# Predictions of a model fitted to DFT for materials that may not exist (not first-principles results)

[ML-r²SCAN] Y3Fe2Co7Rh2 (Cmmm): bare plasma frequency ωpl = 3.07 eV